These calculated values have been blurred a little, so none is exact

Interstitial nickel diffusion in TiO2 in I41/amd (anatase, charge +2, unpaired electrons: 2) was studied in approximate r2SCAN, where its migration barrier (in all three dimensions) equals 0.96 eV.